# Values estimated by a neural network for materials that may not exist (not simulated directly)

We ran ML-DFT (r2SCAN) on AgO4ScSr2 in P4/mmm, no. 123 (at 300 K) and found that its lattice thermal conductivity without isotope scattering is 5 W/(m·K).
We ran ML-DFT (r2SCAN) on Cs3H24La2N12Y in P1, no. 1 (at 300 K) and found that its lattice thermal conductivity without isotope scattering is 0.9 W/(m·K).
We ran ML-DFT (r2SCAN) on Fr2Li2O4Si in P-1, no. 2 and found that its directionally averaged lattice thermal conductivity κ_l at 300 K for a monoisotopic composition (Peierls–Boltzmann equation, r2SCAN) is 1.0 W/(m·K).
When Li6La4Mg3Zn2Te14 in P21 (temperature: 300) is calculated with ML-r²SCAN+rVV10, the directionally averaged lattice thermal conductivity κ_l at 300 K for a monoisotopic composition (Peierls–Boltzmann equation, r2SCAN) is 1.1 W/(m·K).
When LaY2InO6 in R-3 is calculated with ML-DFT (r2SCAN), the directionally averaged lattice thermal conductivity κ_l at 300 K for a monoisotopic composition (Peierls–Boltzmann equation, r2SCAN) is 4 W/(m·K).
When Ge3O12W2 in R-3c, no. 167 is calculated with ML-DFT (r2SCAN), the directionally averaged lattice thermal conductivity κ_l at 300 K for a monoisotopic composition (Peierls–Boltzmann equation, r2SCAN) is 4 W/(m·K).
When O5SeY2 in R-3, no. 148 (temperature: 300) is calculated with ML-DFT (r2SCAN), the directionally averaged lattice thermal conductivity κ_l at 300 K for a monoisotopic composition (Peierls–Boltzmann equation, r2SCAN) is 2.9 W/(m·K).
We ran ML-DFT (r2SCAN) on GaNaSe4Zn2 in Aem2, no. 39 and found that its directionally averaged lattice thermal conductivity κ_l at 300 K for a monoisotopic composition (Peierls–Boltzmann equation, r2SCAN) is 2.6 W/(m·K).
When RaNb2O3(AsO4)2 in R-3c is calculated with ML-DFT (r2SCAN), the directionally averaged lattice thermal conductivity κ_l at 300 K for a monoisotopic composition (Peierls–Boltzmann equation, r2SCAN) is 1.5 W/(m·K).
We ran ML-DFT (r2SCAN) on Ga8O7 in Cm, no. 8 (at 300 K) and found that its lattice thermal conductivity without isotope scattering is 9 W/(m·K).
We ran ML-r²SCAN+rVV10 on FeK6S12Sb5 in C2, no. 5 (at 300 K) and found that its lattice thermal conductivity without isotope scattering is 0.4 W/(m·K).
We ran ML-r²SCAN+U on CoFe2O8V2 in Cmce, no. 64 (at 300 K) and found that its lattice thermal conductivity without isotope scattering is 8 W/(m·K).